Rough figures, taken from calculations and perturbed at random.

Note on amorphous Ba0.6Al0.4O1.2 on InGaAs2 (remark: a learned potential made the glass; this method failed its lab check): ΔEv (hole barrier) with approximate r2SCAN with hybrid band edges is 2.28 eV.
For a system consisting of a film of C2/m CuAl (001) on Pnnm In4Se3 (010) (remark: this method failed a lab check: a barrier's change between two metals on one substrate), the approximate r2SCAN+rVV10 with HSE06 band edges Schottky barrier to the valence band is 0.94 eV.
Within the approximate r2SCAN with HSE06 band edges approximation, the Schottky barrier to the valence band for the V3Si/Si (111) metal-semiconductor junction, with interfacial Se (remark: this method failed its lab check) takes the value 0.70 eV.
For a system consisting of TiSi on F-terminated diamond(111) (remark: this method failed its lab check), the approximate r2SCAN with HSE06 band edges Schottky barrier to the valence band is 5.13 eV.
Approximate r2SCAN with HSE06 band edges predicts the Schottky barrier to the valence band for the TiNi3/diamond (111) metal-semiconductor junction (remark: this method failed its lab check) to be 1.00 eV.
According to approximate r2SCAN with HSE06 band edges, the Schottky barrier to the valence band for the NbIr3/Ga2AsP (110) metal-semiconductor junction (remark: this method failed its lab check) equals 0.42 eV.
Question: For Gd3Si5 on 4H-SiC(000-1) (remark: this method failed its lab check; 4f levels left out), what is the Schottky barrier to the valence band in approximate r2SCAN with HSE06 band edges? Answer: about 0.9 eV.
At the approximate r2SCAN+rVV10 with HSE06 band edges level, the Schottky barrier to the valence band for a film of Pnnm CuSe2 (101) on P4_2/mnm TiO2 (110) (remark: this method failed a lab check: a barrier's change between two metals on one substrate) is 2.52 eV.
Approximate r2SCAN with HSE06 band edges | NiB on InGaP2(001) (remark: this method failed its lab check) | Schottky barrier to the valence band | about 1.04 eV
Q: What is the approximate r2SCAN with HSE06 band edges Schottky barrier to the valence band for the NbGe2/β-Ga2O3 (-201) metal-semiconductor junction (remark: this method failed its lab check)? A: 3.27 eV.
The short answer is that the approximate r2SCAN with hybrid band edges ΔEv (hole barrier) for amorphous Ti0.6Al0.4O1.8 on Ge (remark: a learned potential made the glass; this method failed its lab check) is about 3.40 eV.
Evaluating the Schottky barrier to the valence band for the ZrVSi/Si (001) metal-semiconductor junction (remark: this method failed its lab check) with approximate r2SCAN with HSE06 band edges gives about 0.7 eV.
Approximate r2SCAN with HSE06 band edges puts the Schottky barrier to the valence band for the ZrO2/crystalline HfNbN2 interface, with 4.5 interfacial O atoms per nm² (remark: a learned potential made the glass; doubtful) at 3.28 eV.
With exchange and correlation described by approximate r2SCAN+rVV10 with HSE06 band edges, the Schottky barrier to the valence band for P4/nmm ZrSiSe(001) on Fm-3m HfO2(111) (remark: this method failed a lab check: a barrier's change between two metals on one substrate) is 3.3 eV.
If you need the Schottky barrier to the valence band for Fm-3m NbC(100) on P6/mmm Li3N(11-20) (remark: this method failed a lab check: a barrier's change between two metals on one substrate), approximate r2SCAN+rVV10 with HSE06 band edges gives about 1.25 eV.
The short answer is that the approximate r2SCAN with HSE06 band edges Schottky barrier to the valence band for the HfO2/crystalline PtRe interface, with 7 interfacial O atoms per nm² (remark: a learned potential made the glass; doubtful) is about 1.89 eV.
Density functional theory with approximate r2SCAN+rVV10 with HSE06 band edges puts the Schottky barrier to the valence band for single-layer PdSe2/HfSiS (remark: this method failed a lab check: a barrier's change between two contacts, against spectra) at about 1.54 eV.
For the Schottky barrier to the valence band for a film of Pm-3m TbHg (110) on I-4 Cu2ZnSnS4 (100) (remark: this method failed a lab check: a barrier's change between two metals on one substrate; 4f levels left out), the approximate r2SCAN+rVV10 with HSE06 band edges value is about 1.4 eV.
